Surrogate-model predictions

estimated HSE06 predicts that a nearest-neighbor C_O–Ag_Hf pair in m-hafnium oxide has a pairing energy for EF at the CBM (energy cost of separating the pair) of -1.33 eV.